ML-r²SCAN with HSE06 band edges gives a film of NbPd3 on GaAs(001) (remark: this method failed a lab check) a p-type Schottky barrier of 0.57 eV. ML-r²SCAN with HSE06 band edges gives a film of ScSn2 on Si(111) (remark: this method failed a lab check) a p-type Schottky barrier of 0.90 eV. ML-r²SCAN with HSE06 band edges gives a film of LaTe on N-terminated diamond(110) (remark: this method failed a lab check) a p-type Schottky barrier of 3.06 eV. ML-r²SCAN with HSE06 band edges predicts that a film of VRh3 on BAs(001) (remark: this method failed a lab check) has a p-type Schottky barrier of 0.39 eV. ML-r²SCAN with HSE06 band edges gives a film of Zn on ZnO(10-10) (remark: this method failed a lab check) a p-type Schottky barrier of 2.55 eV. ML-r²SCAN with HSE06 band edges predicts that a film of NbGa3 on GaN(0001) (remark: this method failed a lab check) has a p-type Schottky barrier of 2.15 eV. ML-r²SCAN with HSE06 band edges gives a film of GdB6 on AlAs(110) (remark: this method failed a lab check; 4f levels left out) a p-type Schottky barrier of 1.12 eV. ML-r²SCAN with HSE06 band edges gives a film of Sb on c-BN(110) (remark: this method failed a lab check) a p-type Schottky barrier of 3.53 eV. ML-r²SCAN with HSE06 band edges gives a film of WP2 on GaN(10-10) (remark: this method failed a lab check) a p-type Schottky barrier of 2.49 eV. ML-r²SCAN with HSE06 band edges gives a film of Ti2Pd on Si(111) (remark: this method failed a lab check) a p-type Schottky barrier of 0.78 eV. ML-r²SCAN with HSE06 band edges gives a film of Hf2Cu on BP(001) (remark: this method failed a lab check) a p-type Schottky barrier of 1.15 eV. ML-r²SCAN with HSE06 band edges gives a film of Sr5Si3 on CdS(0001) (remark: this method failed a lab check) a p-type Schottky barrier of 2.43 eV. ML-r²SCAN with HSE06 band edges predicts that a film of Nb3Au on AlGaN2(0001) (remark: this method failed a lab check) has a p-type Schottky barrier of 2.99 eV. ML-r²SCAN with HSE06 band edges gives ScAs on α-Ga2O3(0001) (remark: this method failed a lab check) a p-type Schottky barrier of 4.31 eV. ML-r²SCAN with HSE06 band edges gives a film of NbIr on AlGaAs2(001) (remark: this method failed a lab check) a p-type Schottky barrier of 0.89 eV. ML-r²SCAN with HSE06 band edges predicts that a film of HfGa3 on 3C-SiC(110) (remark: this method failed a lab check) has a p-type Schottky barrier of 1.60 eV. ML-r²SCAN with HSE06 band edges predicts that a film of HfSi2 on 4H-SiC(0001) (remark: this method failed a lab check) has a p-type Schottky barrier of 1.94 eV. ML-r²SCAN with HSE06 band edges predicts that a film of GdB6 on AlGaN2(10-10) (remark: this method failed a lab check; 4f levels left out) has a p-type Schottky barrier of 2.73 eV. ML-r²SCAN with HSE06 band edges gives a film of Pt5Ga3 on InAlP2(001) (remark: this method failed a lab check) a p-type Schottky barrier of 1.03 eV. ML-r²SCAN with HSE06 band edges predicts that a film of TaC on AlGaN2(10-10) (remark: this method failed a lab check) has a p-type Schottky barrier of 2.59 eV. ML-r²SCAN with HSE06 band edges predicts that a film of Ir2Si on Cd2SeTe(110) (remark: this method failed a lab check) has a p-type Schottky barrier of 1.11 eV. ML-r²SCAN with HSE06 band edges gives a film of AuPb2 on In2AsP(110) (remark: this method failed a lab check) a p-type Schottky barrier of 0.65 eV. ML-r²SCAN with HSE06 band edges gives a film of CuS2 on Ga2AsSb(001) (remark: this method failed a lab check) a p-type Schottky barrier of 0.32 eV. ML-r²SCAN with HSE06 band edges predicts that a film of Y5Si3 on CdZnTe2(001) (remark: this method failed a lab check) has a p-type Schottky barrier of 1.16 eV.